Surrogate-model predictions for materials that may not exist.

Calculations on a substitutional Sc impurity at the Sn site in SnBeAg2Se4 (space group No. 121) (Δμ at the growth limit of lowest defect ΔH_f) with ML-r²SCAN+rVV10 with HSE06 band edges (remark: further charges may be stable) yield an E_form (E_F at midgap) of 0.89 eV.
Calculations on a substitutional Al impurity at the Si site in BeSiAs2 (space group No. 122) (Δμ at the growth limit of lowest defect ΔH_f) with ML-r²SCAN with HSE06 band edges (remark: further charges may be stable) yield an E_form (E_F at midgap) of -0.10 eV.
With an ML model of the study of a defect (r²SCAN, against HSE06's band edges), we obtain for interstitial Se in CaTc2Sn3Pb5O16 (space group P-1) (remark: further charges may be stable) an E_form (mid-gap Fermi level, growth conditions favoring the defect) of 3.58 eV.
Calculations on a substitutional Al impurity at the Hf site in Hf3CeO8 (space group No. 1) with an ML model of the study of a defect (r²SCAN, against HSE06's band edges) (remark: further charges may be stable) yield an E_form (mid-gap Fermi level, growth conditions favoring the defect) of 1.83 eV.
Calculations on interstitial O in ZrTiNbSbO8 (space group P6322) (in the growth that favours it most) with ML-r²SCAN with HSE06 band edges (remark: further charges may be stable) yield an E_form (E_F at midgap) of 1.32 eV.
With ML-r²SCAN with HSE06 band edges, we obtain for a substitutional Al impurity at the Ti site in TiHf7O16 (space group No. 1) (Δμ at the growth limit of lowest defect ΔH_f) (remark: further charges may be stable) an E_form (E_F at midgap) of 0.66 eV.
With ML-r²SCAN with HSE06 band edges, we obtain for a substitutional N impurity at the S site in Hg3PbS4 (space group No. 121) (Δμ at the growth limit of lowest defect ΔH_f) (remark: further charges may be stable) an E_form (E_F at midgap) of 3.71 eV.
Calculations on a substitutional As impurity at the S site in MgS (space group No. 186) (Δμ at the growth limit of lowest defect ΔH_f) with ML-r²SCAN+rVV10 with HSE06 band edges (remark: further charges may be stable) yield an E_form (E_F at midgap) of 1.47 eV.
With ML-r²SCAN with HSE06 band edges, we obtain for a substitutional Zr impurity at the Lu site in cubic Lu2O3 (Δμ at the growth limit of lowest defect ΔH_f) (remark: further charges may be stable) an E_form (E_F at midgap) of -1.53 eV.
Calculations on a substitutional Ga impurity at the Al site in AlZn2CuSe4 (space group No. 121) (Δμ at the growth limit of lowest defect ΔH_f) with ML-r²SCAN+rVV10 with HSE06 band edges (remark: further charges may be stable) yield an E_form (E_F at midgap) of 0.01 eV.
With ML-r²SCAN with HSE06 band edges, we obtain for a substitutional Mn impurity at the Ti site in sillenite TiBi12O20 (Δμ at the growth limit of lowest defect ΔH_f) (remark: further charges may be stable) an E_form (E_F at midgap) of -0.22 eV.
With ML-r²SCAN with HSE06 band edges, we obtain for Na on the Ta site in TaNa3O4 (space group No. 15) (Δμ at the growth limit of lowest defect ΔH_f) (remark: further charges may be stable) an E_form (E_F at midgap) of 1.72 eV.
Calculations on Se on As's site in GaGeAs2 (space group P-3m1) (in the growth that favours it most) with ML-r²SCAN with HSE06 band edges (remark: further charges may be stable) yield an E_form (E_F at midgap) of 0.79 eV.
Calculations on the O self-interstitial in Sm2Si2O7 (space group No. 12) (Δμ at the growth limit of lowest defect ΔH_f) with ML-r²SCAN with HSE06 band edges (remark: further charges may be stable) yield an E_form (E_F at midgap) of 1.49 eV.
With ML-r²SCAN+rVV10 with HSE06 band edges, we obtain for Se vacancy in KSrVSe4 (space group P21/m) (in the growth that favours it most) (remark: further charges may be stable) an E_form (E_F at midgap) of 1.57 eV.
With ML-r²SCAN with HSE06 band edges, we obtain for O on N's site in Al7BN8 (space group Cm) (in the growth that favours it most) (remark: further charges may be stable) an E_form (E_F at midgap) of -0.57 eV.